Machine-learning estimates for possibly hypothetical materials (not simulated directly).

ML-r2SCAN+rVV10 run on Sn(110) on ThSiO₄(110), fit 2 (remark: this method failed a lab check) finished: interfacial work of separation = 0.55 J m-2
ML-r2SCAN+rVV10 run on Sr₃P₂O₈(0001) on FePt(101) (remark: this method failed a lab check) finished: interfacial work of separation = 0.82 J m-2
ML-r2SCAN+rVV10 run on Al(100) on PtSi(101) (remark: this method failed a lab check) finished: interfacial work of separation = 2.57 J m-2
ML-r2SCAN+rVV10 run on La₂Zr₂O₇(110) on SrCuAs(101̄2) (remark: this method failed a lab check) finished: interfacial work of separation = 0.79 J m-2